Compound, Functional, Remark, Predicted gap with tail states [eV]
amorphous As85Al15 oxide, ML-DFT-r2SCAN, a learned potential made the glass, 3.36
Si0.65Ti0.35O2 glass, ML-DFT-HSE06, a learned potential made the glass, 4.72
"SiYTiOxNy glass (Si:Y:Ti = 54:25:21, O:N = 70:30)", ML-DFT-HSE06, a learned potential made the glass, 3.38
amorphous Si77Al14Ta9 oxide, ML-DFT-HSE06, a learned potential made the glass, 5.32